These calculated values have been blurred a little, so none is exact

crystal & space group & case & theory & remark & result \\
\hline
zinc-blende GaSb & F-43m & extra H atom between lattice sites and a single Sb vacancy side by side & approximate HSE06 & v_Sb–H_i can rearrange into a lower defect; v_Sb can rearrange into a lower defect & energy released by the reaction v_Sb(+1) + H_i(+1) → v_Sb–H_i(+2) 1.74 eV \\
monoclinic HfO2 & P21/c & S on the O sublattice and Al occupying one Hf site side by side & approximate HSE06 & a level of Al_Hf–S_O may be missing & binding energy for Al_Hf(-1) + S_O(0) → Al_Hf–S_O(-1) 1.34 eV \\
monoclinic ZrO2 & - & F_O substitutional defect next to Cl on the O sublattice & approximate HSE06 & the host may rearrange around Cl_O(+3) & reaction energy gain for Cl_O(+3) + F_O(+1) → Cl_O–F_O(+4) -0.32 eV \\
HfZrO4 & Pc & complex of the Y_Hf substitutional defect and C substituting for O at nearest-neighbour separation, an ordered alloy & approximate HSE06 & - & binding energy (attraction positive) for C_O(+2) + Y_Hf(-1) → C_O–Y_Hf(+1) 0.86 eV \\
monoclinic Ga2O3 & - & Ca on Ga's site next to In on Ga's site & approximate HSE06 & - & stabilization energy of the pair in Ca_Ga(-1) + In_Ga(0) → Ca_Ga–In_Ga(-1) 0.04 eV \\
zinc-blende SiGe & F-43m & Si vacancy adjacent to the As-on-Si substitution, an ordered alloy & approximate HSE06 & As_Si–v_Si(0) can rearrange into a lower defect & binding energy of the neutral pair 0.99 eV \\
diamond cubic Si & Fd-3m & complex of a N_Si substitution and a Ni interstitial & approximate HSE06 & the host may rearrange around N_Si–Ni_i(-1) & energy gain upon N_Si(-1) + Ni_i(0) → N_Si–Ni_i(-1) 0.92 eV \\
hexagonal La2O3 & - & first-neighbour pair formed by the Si_La substitutional defect and N at a site normally held by O & approximate HSE06 & - & binding energy (Fermi level at mid-gap) 0.48 eV \\
α-quartz SiO2 & - & complex of an aluminum atom occupying a silicon site and a potassium atom at an interstitial site & approximate HSE06 & the host may rearrange around Al_Si–K_i(-2); some electrons of Al_Si–K_i(-2) may be the host's own; the host may rearrange around K_i(-1) & reaction energy gain for Al_Si(-1) + K_i(-1) → Al_Si–K_i(-2) -0.04 eV \\
wurtzite AlN & - & O on N's site next to interstitial N & approximate HSE06 & - & binding energy for all-neutral constituents 4.53 eV \\
zinc-blende ZnS & - & Al atom occupying a Zn site paired with Al on the Zn site & approximate HSE06 & - & pair binding energy for a Fermi level at the conduction band's bottom -0.08 eV \\
α-Al2O3 & - & Ga on Al's site next to N on O's site & approximate HSE06 & - & E_B (neutral) -0.04 eV \\
zircon-type HfSiO4 & - & Al atom occupying a Si site next to La substituting for Hf & approximate HSE06 & Al_Si–La_Hf can rearrange into a lower defect & binding energy (positive if they attract) (Al_Si(0) + La_Hf(+1) → Al_Si–La_Hf(+1)) -0.55 eV \\
diamond-cubic Ge & - & one Al atom in place of a host Ge atom immediately neighbouring the Ge vacancy & approximate HSE06 & Al_Ge–v_Ge(-2) may not be converged & neutral binding energy 1.08 eV \\
C-type Y2O3 & - & Zr on Y's site next to Zr on Y's site & approximate HSE06 & - & pair binding energy at total charge -1 0.29 eV \\
rutile SnO2 & P42/mnm & nearest-neighbor pair of N at an O site and Al replacing a Sn atom & approximate HSE06 & - & charge-conserving binding energy for Al_Sn(-1) + N_O(0) → Al_Sn–N_O(-1) -0.1 eV \\